Machine-learning estimates for known or invented materials (not simulated directly)

| formula | space group | functional | hole mass [m_e] |
|---|---|---|---|
| Hf₂Hg₁₀Ru₃F₃₀ | P-1 | ML-DFT (r2SCAN) | 8.8 |
| C₁₀H₉ClS₂O₄ | P2₁ | ML-r2SCAN+rVV10 | 8.4 |
| ZnNi₃As₂P₂O₁₄ | P2₁/c | ML-r2SCAN+U | 13.5 |
| P₄S₁₀ | P-1 | ML-r2SCAN+rVV10 | 2.62 |
| ZnMoF₆ | P-31c | ML-r2SCAN+U | 17.2 |
| MgMn₃Cr₈O₁₆ | P-4m2 | ML-r2SCAN+U | 6.9 |
| RbSnSbTe3 | P21/m | ML-r2SCAN+rVV10 | 0.68 |
| C₅H₃BrO₂ | C2 | ML-r2SCAN+rVV10 | 4.6 |